# Neural-network predictions for known or invented materials (not first-principles results)

rhombohedral MoS2(0001) with a TaN(11-20) (P-62m) overlayer / ML-r2SCAN+rVV10 / potential step due to the interface dipole: 0.46 eV
P42/mnm TiO2(100) on I4/mmm Bi2O2Se(101), fit 2 / ML-r2SCAN+rVV10 / potential step due to the interface dipole: 0.84 eV
Fd-3m MgRh2O4(111) on R-3c Ga2O3(10-11) / ML-r2SCAN+rVV10 / potential step due to the interface dipole: -1.91 eV
monoclinic Al2Ge2O7(100) with a cubic BeS(110) overlayer / ML-r2SCAN+rVV10 / potential step due to the interface dipole: -0.60 eV
cubic ZnS(100) with a β-BaCu4S3(010) overlayer / ML-r2SCAN+rVV10 / potential step due to the interface dipole: -2.04 eV
Im-3m Fe(100) on Pmc21 AlGaN2(100) [wurtzite (11-20)] / ML-r2SCAN+rVV10 / potential step due to the interface dipole: -0.62 eV
orthorhombic Sr2Ta2O7(010) with a rhombohedral TlErS2(0001) overlayer / ML-r2SCAN+rVV10 / potential step due to the interface dipole: 0.00 eV
cubic ScNiSb(110) with a bcc Nb(110) overlayer / ML-r2SCAN+rVV10 / potential step due to the interface dipole: 0.91 eV
Na3OHo(100) (Pm-3m) with a tetragonal MgF2(100) overlayer / ML-r2SCAN+rVV10 / potential step due to the interface dipole: 0.93 eV
cubic CdTe(111)B with a cubic SnTe(100) overlayer, lattice match 2 / ML-r2SCAN+rVV10 / potential step due to the interface dipole: -0.36 eV
I41/a BaMoO4(112) on Cc BiScO3(010) / ML-r2SCAN+rVV10 / potential step due to the interface dipole: -0.63 eV
cubic Xe(100) with an orthorhombic Ca2Ge(011) overlayer / ML-r2SCAN+rVV10 / potential step due to the interface dipole: 0.79 eV